# Values estimated by a neural network for materials that may not exist (not calculations)

According to ML-r2SCAN+rVV10, the KBr(110) (rock salt type)/In(101) interface (remark: this method failed a lab check) has a work of separation of 0.29 J/m². At the ML-r2SCAN+rVV10 level, Na(110) on Mo2B(101) (CuAl2 structure) (remark: this method failed a lab check) shows a work of separation of 1.48 J/m².